formula & symmetry & theory & plasma frequency ω_p [eV] \\
\hline
Ta4BBi2 & I4/mmm & ML-DFT (r2SCAN) & 3.75 \\
monoclinic Al4P4PtTi2 & C2/m & ML-DFT (r2SCAN) & 2.63 \\